Neural-network predictions for known or invented materials (not first-principles results)

ML-r²SCAN run on Mg3Pr2 (space group Fdd2) finished: modulus of rigidity = 16.4 GPa
ML-r2SCAN+rVV10 with HSE06 band edges run on copper(001) on calcium zirconate (001) finished: n-type barrier height = 1.81 eV
ML-r²SCAN run on FePdO2 (space group Pmna) finished: hole effective mass m_p* = 1.29 m_0
ML-r2SCAN+rVV10 with HSE06 band edges run on FeCo(110)/aluminum antimonide (110) stack (remark: this method failed a lab check) finished: n-type barrier height = 0.80 eV
ML-r2SCAN with hybrid band edges run on amorphous Al0.9Si0.1O1.16Pr0.29 on 4H-SiC (remark: a learned potential made the glass; this method failed a lab check; 4f levels left out) finished: CBO (barrier for electrons) = 0.85 eV
ML-r2SCAN+rVV10 with HSE06 band edges run on cadmium(10-10)/1L gallium telluride junction (remark: this method failed a lab check) finished: n-type barrier height = 0.53 eV
ML-HSE06 run on OsLiNaCl6 (space group P-31c) finished: estimated E_gap = 1.55 eV
ML-r²SCAN run on Ta2Au3Cu3S8 (space group R3m) finished: isotopically pure average lattice thermal conductivity at 300 K (r2SCAN, BTE) = 0.62 W/(m·K)